Surrogate-model predictions

- cubic LuMg (100)/hexagonal Ta₅N₆ (101̄0) interface: ML-r²SCAN+rVV10 work of separation per unit area 5 J/m²
- tetragonal Sn (110)/trigonal AlPO₄ (0001) interface: ML-r²SCAN+rVV10 (remark: this method failed a lab check: work of separation) work of separation per unit area 0.89 J/m²
- P63/mmc PdTe(10-10) on R-3c InF3(01-12): ML-r²SCAN+rVV10 (remark: this method failed a lab check: work of separation) work of separation per unit area 0.42 J/m²
- Im-3m Li(110) on P4mm BaTiO3(110): ML-r²SCAN+rVV10 (remark: this method failed a lab check: work of separation) work of separation per unit area 1.61 J/m²